ML-DFT-r2SCAN predicts that SmY2ZrSi6Os9 (space group I4mm) has a reflectance (633 nm) of 42.2 %.

ML-DFT-r2SCAN gives Ag2BPd6 (space group P-3m1) a universal anisotropy index of 0.74.